Estimates, from a fitted model

For each compound: ML-estimated average volume per atom [Å³/atom]; ML-estimated hardness H [GPa]; ML-estimated highest optical mode frequency [cm⁻¹]; ML-estimated Debye temperature [kelvin]; ML-estimated bulk modulus B [gigapascals]
LiBi2S3Cl 24 0.93 359 200 35.1
O0.3Zr0.7Ni4Al 12.3 8.1 417 403 182
Y1.51Bi0.49Ru2O6.94 12.0 12.3 714 467 185
Zr3Cu23Ge11 13.6 5.1 275 352 127
La4C4F5 (C2/m) 16.3 5.3 1154 327 87
CoMo2B6 8.4 21.7 853 777 273
BaGa9Si4 (I4/mcm) 19.6 5.2 335 314 65
YbMg1.7S0.3Cu9 14.2 5.2 308 301 102
Zn3Rh7IO13 11.9 8.8 631 369 182
GdH4C6N2O7 11.3 2.61 3013 321 27.0
LiCa4Mn8H16O28F 9.2 5.3 2154 506 73
Bi3AsO6 16.0 2.99 736 235 53
Cd2H9C5I5Cl2O 19.9 1.00 2875 133 9.5
BaCeCdCl8 28 1.26 312 185 24.3
CsRe3Te4Br2 31 1.55 266 118 19.3
Ti3H2S7 17.8 2.36 1271 323 43.1